Estimates, from a fitted model

# ML-estimated band-gap energy [electron volts]
LaNaO2 is 5.24
Mn0.96Mg0.04Se is 3.09
Ba3CuP2O9 is 2.86
Co2Sc9Sb7O26 is 2.51
AuGaSe2 is 1.15
Al2Si3.99Ge0.01O11 is 7.12
AlTiVO6 is 2.76
Hg0.97Cd0.03S is 1.49